Al2Se2IBr in Cm
functional: ML-r2SCAN+rVV10
valence-band hole effective mass: 1.08 m0

O3PS3SbZn2 in P-3m1
functional: ML-r2SCAN
valence-band hole effective mass: 1.66 m0

KAgAl2Br8 in P-3
functional: ML-r2SCAN+rVV10
valence-band hole effective mass: 4.3 m0

Au3Sb4Y3 in I-43d
functional: ML-r2SCAN+rVV10
valence-band hole effective mass: 1.27 m0

GdBiV5O14(PO4) in P1
functional: ML-r2SCAN
valence-band hole effective mass: 6.0 m0

Cl11RbSr5 in C2/m
functional: ML-r2SCAN+rVV10
valence-band hole effective mass: 5.2 m0

Ca[Cr(OH)4]2·2H2O in P2/c
functional: ML-r2SCAN+rVV10
valence-band hole effective mass: 23.9 m0

Bi4Se5S in P21/m
functional: ML-r2SCAN
valence-band hole effective mass: 0.84 m0